All values below are estimates from a machine-learned model of what the named method would give, not calculations or measurements. Some random noise has been added.

With the ML-predicted HSE06 functional, the binding energy E_b for neutral pair from neutral constituents (energy released on pairing) for a bismuth–zinc defect pair (Bi_N–Zn_i) in BN (boron nitride) (F-43m) works out to about -0.9 eV.
The ML-predicted r2SCAN dopant segregation energy for the Ta_i defect at the Si(100) face beneath a layer of Y3Au2 (remark: an idealized interface) is -2.76 eV.
At the ML-predicted r2SCAN level, the minimum segregation energy (interface minus semiconductor interior, at the most favourable site) for manganese at an interstitial site at the junction of CaAl2 (relaxed from COD 1010450) and Si(100) (remark: an idealized interface) is about -1.1 eV.
The ML-predicted r2SCAN data give the dopant segregation energy for a single silicon atom replacing Ge at the plane of contact between PdIn and Ge(100) (remark: an idealized interface) as -0.21 eV.
For the In_Si substitutional defect at the boundary between Si(100) and a film of Hf3Si2 (remark: an idealized interface), the ML-predicted r2SCAN solute segregation energy (energy with the dopant at its preferred interface site less that with it in the semiconductor) is about -1.32 eV.
